Learned estimates of DFT results for materials that may not exist (not simulated directly):

We ran ML-DFT-r2SCAN on orthorhombic CaRhSi2 (Pnma, #62) and found that its E_f is -0.8 eV atom⁻¹.
When triclinic LiTl3Sn4P6 (P-1, #2) is calculated with ML-r²SCAN+rVV10, the κ_L (avg., isotopically pure, 300 K, r2SCAN-BTE) is 0.6 W/(m·K).
When W7Mn5Cu2Ge22 (P4/mmm) is calculated with ML-DFT-r2SCAN, the bulk elastic modulus is 150 GPa.
We ran ML-DFT-r2SCAN on cubic Mg3Ir2Al (Fd-3m, #227) and found that its predicted E_g is 0.0 eV.
When the (31-1) face of monoclinic Al2SnBr8 (C2/c, #15) is calculated with ML-r²SCAN+rVV10, the γ_surf is 0.1 J m-2.
When In0.3125Ga0.6875As/Zn0.4375Cd0.4375Mg0.125Se on Zn0.625Cd0.375Se(001) is calculated with ML-HSE06 + spin-orbit coupling (remark: this method failed a lab check), the conduction band offset of Zn0.4375Cd0.4375Mg0.125Se with respect to In0.3125Ga0.6875As is 0.2 eV.
When the (10-1) face of monoclinic LaPrNb6Mo2Se16 (P2_1, #4) is calculated with ML-RPBE, the DFT (RPBE) adsorption energy for O* is -0.6 eV.
We ran ML-DFT-r2SCAN on Si21Ta11.6Y3.6O38.9N24.9 glass (remark: a learned potential made the glass) and found that its formation energy per atom is -2.2 eV atom⁻¹.
When orthorhombic RbAlTiO4 (Pna2_1, #33) is calculated with ML-DFT-r2SCAN, the optical permittivity ε_opt is 2.7.
We ran ML-DFT-r2SCAN on the (21-31) face of hexagonal Cu2Si7IrOs7O33 (P-62m, #189) and found that its r²SCAN adsorption energy of O is 1.3 eV.
We ran ML-r²SCAN+rVV10 with HSE06 band edges on tetragonal Pd4S (100) on tetragonal PrOI (001) (remark: this method failed a lab check; 4f levels left out) and found that its φ_Bn is 1.6 eV.
When triclinic ZnIn2Te3S (P1, #1) is calculated with ML-r²SCAN+rVV10, the conduction-band effective mass is 0.18 m_e.